- film of Ru₂Si(010) (Pnma) on Ti₂InN(0001) (P6₃/mmc): ML-r2SCAN+rVV10 (remark: this method failed a lab check) work of separation per unit area 5.43 J/m^2
- Fm-3m BaF2(110) on P63mc GaN(0001)A: ML-r2SCAN+rVV10 (remark: this method failed a lab check) work of separation per unit area 1.00 J/m^2
- Pnma CuSbS2(001) on R3m InGaZnO4(11-20): ML-r2SCAN+rVV10 (remark: this method failed a lab check) work of separation per unit area 0.75 J/m^2
- film of ZnO(112̄0) (P6₃mc) on InAs(100) (F4̄3m), lattice match 2: ML-r2SCAN+rVV10 (remark: this method failed a lab check) work of separation per unit area 1.12 J/m^2
- Pnnm FeSe2(101) on P-4m2 InGaAs2(001) [zincblende (100)]: ML-r2SCAN+rVV10 (remark: this method failed a lab check) work of separation per unit area 0.79 J/m^2
- film of TaSi₂(0001) (P6₄22) on PtSe₂(0001) (P3̄m1): ML-r2SCAN+rVV10 (remark: this method failed a lab check) work of separation per unit area 1.23 J/m^2
- P21/m HfSe3(001) on R-3m Ba3Nb2O8(01-12): ML-r2SCAN+rVV10 (remark: this method failed a lab check) work of separation per unit area 0.31 J/m^2
- film of Ir₃Ge₇(100) (Im3̄m) on Ca(111) (Fm3̄m): ML-r2SCAN+rVV10 (remark: this method failed a lab check) work of separation per unit area 2.53 J/m^2
- P42/mnm MgF2(100) on Fm-3m Co2MnSi(110): ML-r2SCAN+rVV10 (remark: this method failed a lab check) work of separation per unit area 0.68 J/m^2
- P21/c MoO2(010) on C2/c Nb2O5(100): ML-r2SCAN+rVV10 (remark: this method failed a lab check) work of separation per unit area 1.89 J/m^2
- film of Pt₅Se₄(001) (P2₁/c) on Ti₂GaC(0001) (P6₃/mmc): ML-r2SCAN+rVV10 (remark: this method failed a lab check) work of separation per unit area 3.53 J/m^2
- film of AuZn(110) (Pm3̄m) on HgCdTe₂(001) (P4̄m2) [zincblende (100)]: ML-r2SCAN+rVV10 (remark: this method failed a lab check) work of separation per unit area 0.74 J/m^2